Surrogate-model predictions for possibly hypothetical materials (not first-principles results)

Within ML-r2SCAN with spin–orbit coupling, InBe2RbF8 in C2/m, no. 12 is found to have a r²SCAN bandgap including SOC of 6.1 eV.
SnSr7N6 in Pbcn, no. 60 was studied in ML-r2SCAN with spin–orbit coupling, where its r²SCAN bandgap including SOC equals 1.5 eV.
magnesium sulfite in P321, no. 150 was studied in ML-r2SCAN with spin–orbit coupling, where its r²SCAN bandgap including SOC equals 5.4 eV.
Within ML-r2SCAN with spin–orbit coupling, Ba3VSiAgO8 in P212121, no. 19 is found to have a r²SCAN bandgap including SOC of 2.9 eV.
Within ML-r2SCAN with spin–orbit coupling, C12H15N3Ru in F23, no. 196 is found to have a r²SCAN bandgap including SOC of 2.9 eV.
CsFrCdS2 in I-4m2 was studied in ML-r2SCAN with spin–orbit coupling, where its r²SCAN bandgap including SOC equals 2.1 eV.
Within ML-r2SCAN with spin–orbit coupling, GaAl2P3 in Cc is found to have a r²SCAN bandgap including SOC of 1.8 eV.
Within ML-r2SCAN with spin–orbit coupling, WCsHP2O9 in P21/c, no. 14 is found to have a r²SCAN bandgap including SOC of 3.6 eV.
Within ML-r2SCAN with spin–orbit coupling, Cu4GeS2F4 in P4/mnc, no. 128 is found to have a r²SCAN bandgap including SOC of 1.0 eV.
Sc3CsSiS7 in P63, no. 173 was studied in ML-r2SCAN with spin–orbit coupling, where its r²SCAN bandgap including SOC equals 2.2 eV.
AgYOTe in Pcca, no. 54 was studied in ML-r2SCAN with spin–orbit coupling, where its r²SCAN bandgap including SOC equals 1.6 eV.
Within ML-r2SCAN with spin–orbit coupling, tellurium trioxide in Cmcm, no. 63 is found to have a r²SCAN bandgap including SOC of 1.5 eV.
Within ML-r2SCAN with spin–orbit coupling, CaRaPo2 in R-3m, no. 166 is found to have a r²SCAN bandgap including SOC of 0.9 eV.
Within ML-r2SCAN with spin–orbit coupling, Ca2BeAs2 in Ibam is found to have a r²SCAN bandgap including SOC of 1.0 eV.
Within ML-r2SCAN with spin–orbit coupling, ZnBaCsCl5 in C2/c, no. 15 is found to have a r²SCAN bandgap including SOC of 5.3 eV.
Ga2Ra2Se5 in Imma, no. 74 was studied in ML-r2SCAN with spin–orbit coupling, where its r²SCAN bandgap including SOC equals 1.5 eV.
CsBaYBr6 in P-31c was studied in ML-r2SCAN with spin–orbit coupling, where its r²SCAN bandgap including SOC equals 4.9 eV.
Y5AcN6 in C2/m, no. 12 was studied in ML-r2SCAN with spin–orbit coupling, where its r²SCAN bandgap including SOC equals 0.4 eV.
C17H17BrN2O3 in P-1 was studied in ML-r2SCAN with spin–orbit coupling, where its r²SCAN bandgap including SOC equals 2.7 eV.
Within ML-r2SCAN with spin–orbit coupling, W8Se9S16 in P-3 is found to have a r²SCAN bandgap including SOC of 1.0 eV.
Within ML-r2SCAN with spin–orbit coupling, CeBa3Na2Se6 in C2/m, no. 12 is found to have a r²SCAN bandgap including SOC of 0.9 eV.
TaSeO5 in P1 was studied in ML-r2SCAN with spin–orbit coupling, where its r²SCAN bandgap including SOC equals 3.7 eV.
CdMg3Cl8 in R-3m, no. 166 was studied in ML-r2SCAN with spin–orbit coupling, where its r²SCAN bandgap including SOC equals 4.9 eV.
Within ML-r2SCAN with spin–orbit coupling, Hf2N2S in P63/mmc, no. 194 is found to have a r²SCAN bandgap including SOC of 1.2 eV.